Machine-learning estimates, not calculations

Task: estimate the estimated r²SCAN+rVV10 result for cubic ScRh3 (100) with a trigonal Ta2C (0001) overlayer.
Answer: work of separation 6.4 J/m²

Q: What does estimated r²SCAN+rVV10 give for rhombohedral Y6WO12 (10-11) with a hexagonal Dy (0001) overlayer (remark: this method failed a lab check: work of separation)?
A: The work of separation is 2.61 J/m².